Predictions of a model fitted to DFT for materials that may not exist

ML-HSE06 run on Fe2Ga4O9(11-20) surface (#194), from the bulk band edges finished: electron affinity χ = 3.55 eV
ML-r2SCAN+rVV10 run on Cd3Y3P2 (#63) finished: ε″ (interband, 0.75 eV) = 26.2
ML-r2SCAN+rVV10 and r2SCAN run on Ca5Sb2As (#7) finished: maximum longitudinal piezoelectric voltage coefficient g_33* = 28 mV m/N
ML-r2SCAN+rVV10 run on PdCuSm3Na3Rb6Cl22 (#166) finished: valence band DOS mass = 7.4 m0